Estimates, from a fitted model

# ML-estimated lattice thermal conductivity [W/(m K)]; ML-estimated Youngs modulus [GPa]
IrCu$_3$ intermetallic (No. 136) 5.3 170
YbMg$_2$O$_2$ (ytterbium magnesium oxide) 7.4 150
F-43m Zr0.04Ti1.068Mn1.222As 9 180
Cu$_{0.01}$Bi$_2$Te$_2$Se$_{0.75}$S$_{0.25}$ 0.74 48
AuPrSn$_{0.6}$Bi$_{0.4}$ intermetallic 2.1 90
YbGaIr intermetallic 4.4 110
Mn$_{0.8}$Fe$_{0.2}$P (manganese iron phosphide) 12 280
PrSnTe$_3$ (praseodymium tin telluride) 0.9 52